* MgSnAsP in #24, point defect N_{As}: ML-r2SCAN+rVV10 with HSE06 band edges (remark: further charges may be stable) transition level above valence band (+1/0) 0.01 eV
* Na5VWSe8 in #5, point defect Mg_{Na}: ML-HSE06 (remark: further charges may be stable) transition level above valence band (+1/0) 1.08 eV
* BaHfN2 in #129, point defect S_{N}: ML-r2SCAN with HSE06 band edges (remark: further charges may be stable) transition level above valence band (+1/0) 2.27 eV
* AcTaO4 in #15, point defect Ta_{Ac}: ML-r2SCAN with HSE06 band edges (remark: further charges may be stable) transition level above valence band (+1/0) 4.74 eV
* PbO2 in #136, point defect V_{Pb}: ML-HSE06 (remark: further charges may be stable) transition level above valence band (+1/0) 0.64 eV
* SrCu2Se2 in #62, point defect Cu_{i}: ML-r2SCAN with HSE06 band edges (remark: further charges may be stable) transition level above valence band (+1/0) 1.61 eV
* GdNb2Al2O9 in #10, point defect O_{i}: ML-r2SCAN with HSE06 band edges (remark: further charges may be stable) transition level above valence band (+1/0) 0.27 eV
* Sr2CaUO6 in P21/c, Ca vacancy: ML-HSE06 (remark: further charges may be stable) transition level above valence band (+1/0) 1.11 eV
* La2WO6 in Pmn21, Zr on La's site: ML-HSE06 (remark: further charges may be stable) transition level above valence band (+1/0) 3.56 eV
* Si2Se3S in #8, point defect P_{Si}: ML-r2SCAN+rVV10 with HSE06 band edges (remark: further charges may be stable) transition level above valence band (+1/0) 1.47 eV
* La3Mo4S16F in #2, point defect F_{S}: ML-HSE06 (remark: further charges may be stable) transition level above valence band (+1/0) 0.99 eV
* Bi6ZnO7(PO4)2 in #5, vanadium incorporated on the zinc sublattice: ML-r2SCAN with HSE06 band edges (remark: further charges may be stable) transition level above valence band (+1/0) 3.28 eV